Calculated results with some random noise added

- monoclinic HfO2, nearest-neighbour configuration of an extra H atom between lattice sites and Sr at a site normally held by Hf: approximate HSE06 (remark: the host may rearrange around Sr_Hf–H_i(+1); the host may rearrange around Sr_Hf(0)) binding energy (positive if they attract) (Sr_Hf(0) + H_i(+1) → Sr_Hf–H_i(+1)) 0.29 eV
- silicon, In_Si substitutional defect in the first coordination shell of C at a site normally held by Si: approximate HSE06 0/-1 thermodynamic level (from VBM) -0.48 eV
- InGaZnO4, Sn(i) with charge +4, ordered crystalline: approximate r2SCAN (remark: In r2SCAN a form with the displaced host atom further from the guest, or the host further rearranged, lies up to 0.9 eV below the lowest compact form) migration energy (along [0 1 0]) 1.42 eV
- β-Si3N4, nearest-neighbor pair of phosphorus on the silicon site and a P_Si substitution: approximate HSE06 binding energy at E_F = mid-gap -0.71 eV
- In0.5Ga0.5As, with In and Ga in alternate (001) planes (the real alloy is mostly random), interstitial N atom with charge 0, unpaired electrons: 1: approximate r2SCAN (remark: In r2SCAN, at the highest saddle, a mostly filled level lies 0.45 eV above the host's conduction edge, so with that method's gap the defect may not hold this charge there) migration barrier (within the (0 0 1) plane) 0.71 eV
- diamond, single C interstitial with a single As atom replacing C as its nearest neighbour: approximate HSE06 binding energy evaluated at mid-gap 2.44 eV
- TiSi2, C interstitial, C54: approximate r2SCAN migration barrier (along [1 0 0]) 1.13 eV
- alpha-SnO, Na on Sn's site next to Y on Sn's site: approximate HSE06 binding energy, neutral complex from neutral partners 0.83 eV
- sinoite (Si2N2O), O vacancy next to a missing Si atom: approximate HSE06 energy of the 0/-1 transition above the valence band top 2.74 eV
- wurtzite AlN, substitutional Ga on the Al sublattice paired with an O atom occupying a N site: approximate HSE06 binding energy of the neutral pair 0.54 eV
- BN [F-43m], interstitial Mn in charge state +2, zinc-blende, unpaired electrons: 1: approximate r2SCAN (remark: If the spin changes on the way, to 3 unpaired electrons, the barrier in r2SCAN could be as low as 2.72 eV; If the spin changes on the way, to 3 unpaired electrons, the barrier in HSE06 could be as low as 2.59 eV) rate-limiting migration barrier (in all three dimensions) 2.42 eV
- alpha-quartz GeO2 [P3121], Hf occupying one Ge site paired with one Y atom in place of a host Ge atom at nearest-neighbour distance: approximate HSE06 (remark: Hf_Ge–Y_Ge(0) is lower with its parts further apart; Y_Ge can rearrange into a lower defect) neutral binding energy -0.02 eV